Approximate values: calculated results with some random noise added.

With approximate dielectric-dependent hybrid+SOC, the CBM of the second layer relative to the first layer for the LaScO3/KNb0.25Ta0.75O3 interface, (001) orientation, at the in-plane lattice constant of KTa0.75Nb0.25O3 (remark: this method failed a lab check: barrier for electrons) is -2.82 eV.
For ZnSe/Hg0.125Mg0.875S on GaAs(001), approximate HSE06+SOC gives the CBM of the second layer relative to the first layer as 0.04 eV.
In the approximate HSE06+SOC description of Cd0.6875Mg0.3125S0.625Te0.375/GaSb on ZnTe(110) (remark: this method failed a lab check: barrier for electrons), the CBM of the second layer relative to the first layer is 0.3 eV.
[approximate HSE06+SOC] The CBM of the second layer relative to the first layer for the ZnSe/ZnTe0.3125S0.6875 interface, (001) orientation, at the in-plane lattice constant of ZnSe is -0.1 eV.
The CBM of the second layer relative to the first layer obtained with approximate HSE06+SOC for the Ga0.5625Al0.4375Sb/GaSb0.8125As0.1875 interface, (001) orientation, at the in-plane lattice constant of InAs is about -0.42 eV.
The approximate HSE06+SOC functional places the CBM of the second layer relative to the first layer for the Zn0.875Hg0.125Se/Zn0.375Hg0.625S interface, (001) orientation, at the in-plane lattice constant of GaAs at -0.8 eV.
Approximate HSE06+SOC puts the CBM of the second layer relative to the first layer for the Al0.75Ga0.25As0.1875P0.625Sb0.1875/Ge0.875Si0.125 interface, (110) orientation, at the in-plane lattice constant of GaAs (remark: this method failed a lab check: barrier for electrons) at 0.03 eV.
Going by approximate HSE06+SOC, the CBM of the second layer relative to the first layer for the GaAs0.125P0.5625Sb0.3125/AlP interface, (001) orientation, at the in-plane lattice constant of GaAs should be about -0.75 eV.
In the approximate dielectric-dependent hybrid+SOC description of the β-AlGaO3/β-Ga1.5Al0.5O3 interface, (001) orientation, at the in-plane lattice constant of β-Ga2O3, the CBM of the second layer relative to the first layer is about -0.57 eV.
If you need the CBM of the second layer relative to the first layer for the Ga0.6875In0.3125P/AlP0.375As0.625 interface, (001) orientation, at the in-plane lattice constant of GaAs, approximate HSE06+SOC gives about -0.4 eV.
The CBM of the second layer relative to the first layer that approximate HSE06+SOC assigns to the Ga0.6875Al0.3125N/GaN interface, (10−10) orientation, at the in-plane lattice constant of Al0.4375Ga0.5625N is about -0.6 eV.
Note that the approximate HSE06+SOC CBM of the second layer relative to the first layer for the In0.4375Al0.125Ga0.4375As/AlSb0.0625As0.9375 interface, (001) orientation, at the in-plane lattice constant of AlAs0.6875Sb0.3125 is about 0.23 eV.
With approximate HSE06+SOC, the CBM of the second layer relative to the first layer for the Ga0.25In0.75P/Zn0.6875Hg0.3125S interface, (110) orientation, at the in-plane lattice constant of Ge (remark: this method failed a lab check: barrier for electrons) is about -0.5 eV.
The approximate HSE06+SOC data give the CBM of the second layer relative to the first layer for the In0.3125Al0.5625Ga0.125P/In0.4375Ga0.5625As0.9375P0.0625 interface, (110) orientation, at the in-plane lattice constant of GaAs as -0.3 eV.
When the InSb0.125As0.875/GaSb interface, (110) orientation, at the in-plane lattice constant of GaSb is treated with approximate HSE06+SOC, the CBM of the second layer relative to the first layer is 1.08 eV.
